A fitted model's guesses:

[ML-r2SCAN+rVV10] R-3m RbHoO2(10-14) on Cmcm La3TaO7(100) (remark: this method failed a lab check): interfacial work of separation = 1.2 J m-2